Note: every value here is a machine-learned estimate of the named method's result; none was calculated or measured. Some random noise has been added.

We consider an interstitial H atom and substitutional La on the Zn site side by side in zinc-blende ZnSe (remark: all defects neutral), for which the estimated HSE06 pair binding energy is 1.4 eV.
The short answer is that the estimated r2SCAN segregation energy (minimum dopant energy over interface sites minus its energy within the semiconductor) for the Ta interstitial sitting between the Cr film and the SiGe(110) surface (remark: an idealized interface) is -2.5 eV.
Going by estimated r2SCAN, the work of separation after relaxation for an interface holding 9.2e14 Cl atoms per square centimetre between V(110) and Zr-ended Zr2SnC(0001) (211 MAX structure) (remark: not checked against measurements) should be 0.1 J/m2.
Estimated HSE06 predicts the binding energy (energy released when two neutral defects form a neutral pair) for WS2 (P63/mmc) with Sb at a site normally held by S sitting right next to one Pd atom in an interstitial position to be 1.11 eV.
For the binding energy of Si3N4 (P63/m) with substitutional In on the Si site sitting right next to substitutional Re on the Si site (remark: all defects neutral), estimated HSE06 yields 2.07 eV.
With exchange and correlation described by estimated r2SCAN+rVV10, the impurity-modified work of separation for a layer of In(101) on a substrate of β-gallia-type Al2O3(100) with O at a dose of 4.6e14 cm^-2 sandwiched between them (remark: this method failed a lab check: a work of adhesion's change between two substrates) is about 0.7 J/m2.
For the S interstitial at the junction of Cr3Ga (relaxed from COD 1524415) and Si(001) (remark: an idealized interface), the estimated r2SCAN interface segregation energy (lowest-energy interface site minus semiconductor bulk site) is about -3.03 eV.
For a single Si atom replacing O adjacent to an extra Zn atom between lattice sites in bixbyite Sc2O3, estimated HSE06 gives the neutral-pair binding energy (positive when the pair is more stable than its separate neutral parts) as 4.03 eV.
Here the defect-pair binding energy (all species neutral, positive for attraction) for the W-on-Si substitution paired with a single Cd atom replacing Ge at nearest-neighbour distance in SiGe (F-43m) is given by estimated HSE06 as -0.2 eV.
Estimated r2SCAN+rVV10 work of separation (relaxed separated slabs minus the joined interface, per unit area, with the impurity on its preferred side) for Y(0001) on TaN(10-11) (ε-TaN structure) with 1.4e15 Mn atoms per square centimetre between them (remark: this method has passed no lab check, and failed one on pairs that react): 4.2 J/m2.
Turning to ZnO(10-10) (wurtzite structure) covered first with 6.0e14 atoms/cm² of Cr and then with Li(110) (remark: this method failed a lab check: a work of adhesion's change between two substrates), the estimated r2SCAN+rVV10 work of adhesion (energy per area to part the interface into relaxed surfaces, leaving the impurity where the energy is lower) amounts to 1.9 J/m².
